A fitted model's guesses

- amorphous ZrO2 covered by crystalline Zr3Nb, with 4.5 interfacial O atoms per nm²: ML-r²SCAN (remark: a learned potential made the glass; this method failed a lab check) WF_eff 3.56 eV
- β-AlGaO3/β-Ga2O3, strained to β-Al0.5In0.25Ga1.25O3 (−201): an ML model of a dielectric-dependent hybrid + SOC (remark: this method failed a lab check) barrier height for electrons going from β-AlGaO3 to β-Ga2O3 -0.82 eV
- BaThPt4 (space group F-43m): ML-r²SCAN K0 146 GPa
- Nd2Sn2O7 (space group P2_1/c), migration of the Nd interstitial, ion charge: 3, path: the easiest: ML-HSE06 on a learned potential's paths migration energy barrier 1.47 eV
- BiScS3 (space group P2_1/m), Zr-on-Sc substitution, in the growth that favours it most: ML-r²SCAN+rVV10 with HSE06 band edges (remark: further charges may be stable) midgap formation energy -0.10 eV
- La–Si–O–N glass (25.2 at.% La, 14.8 at.% Si, 45.7 at.% O and 14.4 at.% N): ML-r²SCAN (remark: a learned potential made the glass) per-atom formation energy -2.93 eV per atom
- WFe7 (space group P-6m2), W/Fe site exchange, charge: 0: ML-r²SCAN defect formation energy E_form of a closely spaced antisite pair -0.06 eV
- Cs2ThCl6 (space group P2_1/c): ML-HSE estimated band gap 6.42 eV
- Pb3O4 (space group P2_1/c): ML-r²SCAN (remark: without LO-TO splitting) highest optical phonon frequency at Γ 551 cm⁻¹
- KEuAsO4 (space group P2_1/m): ML-r²SCAN estimated band gap 0.19 eV
- Al–Si–O–N glass (23.4 at.% Al, 15.6 at.% Si, 50.7 at.% O and 10.4 at.% N): ML-r²SCAN+rVV10 (remark: a learned potential made the glass) energy of formation ΔEf -2.73 eV per atom
- Sr5Ca2Sb (space group I4/mcm): ML-r²SCAN ωp 1.64 eV